A fitted model's guesses for known or invented materials:

ML-r2SCAN predicts that a (0 1 0)-oriented surface of monoclinic cesium rhodium telluride (CsRh48Te8) (P2/m) has a work function Φ of 2.48 eV.